Surrogate-model predictions

Pm-3m SmRh(100) on I4/mcm V5Si3(100) / ML-predicted r2SCAN+rVV10 / work of separation 4.99 J m-2
KCl (100)/CuSbS2 (001) stack / ML-predicted r2SCAN+rVV10 / work of separation 0.24 J m-2
Re (0001) on top of C49-type TiSi2 (001) / ML-predicted r2SCAN+rVV10 (remark: this method has passed no lab check, and failed one on pairs that react) / work of separation 4.01 J m-2
Ni2In3 (0001)/ZrPtGe (001) stack / ML-predicted r2SCAN+rVV10 / work of separation 2.53 J m-2
Pt2Si (112)/Cd (0001) stack / ML-predicted r2SCAN+rVV10 / work of separation 2.02 J m-2
TaAs2 (10-1)/Hf2Ge (101) stack / ML-predicted r2SCAN+rVV10 / work of separation 2.39 J m-2
Fe3Al2Si4 (010)/PdCu3 (110) stack / ML-predicted r2SCAN+rVV10 / work of separation 4.02 J m-2
K (110) on top of Mo2C (101) / ML-predicted r2SCAN+rVV10 (remark: this method has passed no lab check, and failed one on pairs that react) / work of separation 1.03 J m-2